1. glassy Ge₇Si₂₃Te₂₀Se₅₀: an ML model of a learned potential density 3.7 g/cm³
2. glassy Si₀.₆₉Ta₀.₂₅Ti₀.₀₆O₁.₅₇₂N₀.₃₆₉: ML-DFT-r2SCAN (remark: a learned potential made the glass) formation energy -2.5 eV/atom
3. a-B₀.₅Si₀.₅O₀.₃₉N₀.₉₁/4H-SiC: ML-r2SCAN with hybrid band edges (remark: a learned potential made the glass; this method failed a lab check) electron barrier 2.5 eV
4. CaHf(SO4)3 in R3c, interstitial H, in the growth that favours it most: ML-r2SCAN with HSE06 band edges (remark: further charges may be stable) formation energy with Fermi level in mid gap 1.3 eV
5. monoclinic Se₄TiU in No. 10: ML-r2SCAN+rVV10 estimated band gap 0.0 eV
6. AuSb2 on β-Ga2O3(001): ML-r2SCAN with HSE06 band edges (remark: this method failed a lab check) electron barrier 1.0 eV
7. monoclinic F₃₂Mg₇Na₈Sr₂Zn₃ in No. 14: ML-DFT-r2SCAN electronic permittivity by r2SCAN 2.0
8. BeZn12Cd4Hg3Se20 in I-4: ML-DFT-HSE06 (remark: without LO-TO splitting) highest zone-center phonon 374 cm-1
9. Ti6MnGe in R3m, (11-20) surface: ML-DFT-r2SCAN work function 3.9 eV
10. rhombohedral Te (tellurium) in No. 166, Si at infinite dilution: ML-r2SCAN+rVV10 heat of solution from its element 0.3 eV
11. FeB-structured TiB(101) with an AgMg(110) overlayer: ML-r2SCAN+rVV10 (remark: this method failed a lab check) work of separation 2.4 J/m²
12. orthorhombic CuFeRhS₄(101) surface in No. 74: ML-DFT-r2SCAN adsorption energy of H2O by r2SCAN -0.8 eV
13. hexagonal CaNi₃(10-10) surface in No. 194: ML-DFT-r2SCAN work function 3.1 eV
14. SrTlMnSbO6 in Pc: ML-DFT-r2SCAN bulk modulus 142 GPa
15. LaGe on O-terminated diamond(001): ML-r2SCAN with HSE06 band edges (remark: this method failed a lab check) electron barrier 3.8 eV
16. crystalline Be3TaN4 on amorphous ZrO2: ML-DFT-r2SCAN (remark: a learned potential made the glass) unrelaxed work of separation 3.2 J/m²
17. rhombohedral Po₂RbSc in No. 166: ML-r2SCANh estimated band gap 1.4 eV
18. glassy Sn₂₄Sb₂₀Se₅₆: ML-r2SCAN+rVV10 (remark: a learned potential made the glass) Young's modulus 22 GPa
19. single-layer α-In₂Se₃ (tetrahedral In down)/Ru(10-10) interface: ML-r2SCAN+rVV10 unrelaxed work of separation 4.3 J/m²
20. glassy (GeO₂)₀.₉(SiO₂)₀.₁: ML-DFT-r2SCAN (remark: a learned potential made the glass) static dielectric constant 5.4
21. TiTaNiIr in P-42m: ML-DFT-r2SCAN plasma frequency 3.8 eV
22. monoclinic Ga₆Sb₄Te₃(010) surface in No. 9: ML-r2SCAN+rVV10 ionization potential 4.9 eV
23. orthorhombic Ag₂ScSn in No. 63: ML-DFT-r2SCAN plasma frequency 3.6 eV
24. lithium metasilicate-structured Li₂SiO₃(100) with a CuPd(110) overlayer: ML-r2SCAN+rVV10 with HSE06 band edges electron barrier 3.7 eV